Calculated results with some random noise added

## cubic Y2O3 (#206), H-Ge pair (H(i)–Ge(Y))
approximate HSE06 results
remark: some electrons of Ge_Y–H_i(-4) may be the host's own; some electrons of Ge_Y(-3) may be the host's own
binding energy Eb (energy released on pairing) for n-type limit, EF = Ec: -0.9 eV

## baddeleyite (ZrO2), Ga-C pair (Ga(Zr)–C(O))
approximate HSE06 results
binding energy Eb (energy released on pairing) for C(O)^{3+} + Ga(Zr)^{-} → (C(O)–Ga(Zr))^{2+}: 2.7 eV

## wurtzite GaN (P63mc), B on Ga's site next to interstitial H
approximate HSE06 results
binding energy Eb (energy released on pairing) for neutral defects: 1.51 eV

## Cu2O (Pn-3m), Cl on O's site next to a vacancy of O
approximate HSE06 results
binding energy Eb (energy released on pairing) for Cl(O)^{+} + V(O)^{0} → (Cl(O)–V(O))^{+}: 0.62 eV

## alpha-quartz SiO2 (#154), Cu-C pair (Cu(i)–C(Si))
approximate HSE06 results
remark: C_Si–Cu_i can rearrange into a lower defect
binding energy Eb (energy released on pairing) for C(Si)^{0} + Cu(i)^{0} → (C(Si)–Cu(i))^{0}: 2.16 eV

## ordered Hf0.5Zr0.5O2 (#7), Ta-F pair (Ta(Hf)–F(O)), ordered alloy phase
approximate HSE06 results
binding energy Eb (energy released on pairing) for neutral defects: 0.35 eV

## baddeleyite-type HfO2, Zr-Sc pair (Zr(Hf)–Sc(Hf))
approximate HSE06 results
remark: the host may rearrange around Sc_Hf(+1)
binding energy Eb (energy released on pairing) for Sc(Hf)^{+} + Zr(Hf)^{0} → (Sc(Hf)–Zr(Hf))^{+}: -0.28 eV

## zinc-blende CdTe (F-43m), P on Te's site next to a vacancy of Cd
approximate HSE06 results
remark: P_Te–v_Cd(+3) can rearrange into a lower defect; P_Te–v_Cd can rearrange into a lower defect; the host may rearrange around P_Te(+1)
binding energy Eb (energy released on pairing) for p-type limit, EF = Ev: 2.22 eV

## β-Ga2O3 (#12), Ti-Be pair (Ti(Ga)–Be(Ga))
approximate HSE06 results
binding energy Eb (energy released on pairing) for EF = Ev + Eg/2: 0.54 eV

## bixbyite In2O3 (Ia-3), C on O's site next to N on O's site
approximate HSE06 results
remark: the host may rearrange around C_O(+4)
binding energy Eb (energy released on pairing) for C(O)^{4+} + N(O)^{-} → (C(O)–N(O))^{3+}: 3.85 eV

## alpha-quartz GeO2 (#152), Si-N pair (Si(Ge)–N(O))
approximate HSE06 results
binding energy Eb (energy released on pairing) for N(O)^{-} + Si(Ge)^{0} → (N(O)–Si(Ge))^{-}: -0.74 eV

## 2H-WS2 (P63/mmc), Re on W's site next to interstitial H
approximate HSE06 results
remark: the donor level of Re_W is probably too deep
binding energy Eb (energy released on pairing) for Re(W)^{0} + H(i)^{0} → (Re(W)–H(i))^{0}: 1.28 eV

## α-Al2O3 (R-3c), Ge on Al's site next to a vacancy of Al
approximate HSE06 results
remark: Ge_Al–v_Al can rearrange into a lower defect; v_Al can rearrange into a lower defect
binding energy Eb (energy released on pairing) for neutral defects: 5.4 eV

## HfSiO4 (I41/amd), Al on Si's site next to P on Si's site
approximate HSE06 results
remark: Al_Si–P_Si(-2) has rearranged away from the named sites
binding energy Eb (energy released on pairing) for Al(Si)^{-} + P(Si)^{-} → (Al(Si)–P(Si))^{2-}: -0.38 eV

## molybdenite (MoS2) (#194), F-Cl pair (F(S)–Cl(S))
approximate HSE06 results
remark: Cl_S–F_S(+2) has its parts in two layers
binding energy Eb (energy released on pairing) for Cl(S)^{+} + F(S)^{+} → (Cl(S)–F(S))^{2+}: 0.04 eV

## diamond cubic Si (Fd-3m), C on Si's site next to Zn on Si's site
approximate HSE06 results
binding energy Eb (energy released on pairing) for C(Si)^{0} + Zn(Si)^{-} → (C(Si)–Zn(Si))^{-}: 1.2 eV